rhombohedral Ca2InSbO6 [R3] | ML-r²SCAN, quasi-harmonic to first order | mean linear thermal expansion at 300 K by r2SCAN 7.5 10⁻⁶/K
Be2AuAlO4 [P-3m1] | ML-r²SCAN | predicted band gap 1.47 eV